Surrogate-model predictions

According to ML-estimated HSE06, O in an interstitial position adjacent to Hf replacing Ga in GaN (gallium nitride) has a binding energy of the complex (neutral defects, energy released on pairing) of 1.28 eV.
According to estimated HSE06, P hopping between interstitial positions in β-N4Si3 in P63/m (q = +3) has a migration barrier of 0.61 eV.
According to ML-predicted HSE06, Sc on Ca's site next to interstitial Li in CaF2 in Fm-3m has a binding energy of the complex (Sc_Ca′ + Li_i^• -> (Sc_Ca-Li_i)^×, energy released on pairing) of 1.28 eV.
At the surrogate HSE06 level, O in an interstitial position adjacent to Ag replacing Si in 4H-CSi in P63mc shows a binding energy of the complex (Ag_Si^× + O_i^• -> (Ag_Si-O_i)^•, energy released on pairing) of 1.19 eV.
At the estimated r2SCAN level, F migration by the interstitial mechanism in Y2O3 in Ia-3 (bixbyite, charge +1) shows a migration barrier of 1.92 eV.
According to surrogate HSE06, interstitial Al adjacent to In replacing Al in AlN (aluminum nitride) has a binding energy of the complex (In_Al^× + Al_i^•• -> (In_Al-Al_i)^••, energy released on pairing) of 0.17 eV.
According to estimated r2SCAN, Sc hopping between interstitial positions in CdTe (cadmium telluride) (q = +1) has a migration barrier of 0.84 eV.
According to ML-estimated HSE06, Be on In's site next to Zn on In's site in bixbyite In2O3 in Ia-3 has a binding energy of the complex (Be_In^• + Zn_In′ -> (Be_In-Zn_In)^×, energy released on pairing) of 1.05 eV.
At the estimated HSE06 level, vanadium in an interstitial position adjacent to Mn in an interstitial position in zinc-blende SZn shows a binding energy of the complex (Mn_i^•• + vanadium_i^•• -> (Mn_i-vanadium_i)^••••, energy released on pairing) of -1.08 eV.
At the surrogate HSE06 level, Li in an interstitial position adjacent to P replacing Hf in m-HfO2 (remark: shallow levels aren't counted) shows a (+2/0) CTL above the VBM of 3.81 eV.
At the estimated HSE06 level, Sn replacing Zr adjacent to F replacing O in m-O2Zr shows a binding energy of the complex (neutral defects, energy released on pairing) of 1.07 eV.
At the ML-HSE06 level, diffusion of the Ta_La-V_La complex in hexagonal La2O3 in P-3m1 (q = -1) shows a migration barrier of 2.08 eV.